Estimates from a network trained on simulations for known or invented materials

Calculations on tetragonal GaIn2RuBa(001) surface (space group P4/mmm, no. 123) with ML-DFT-r2SCAN yield a work function of 2.96 eV.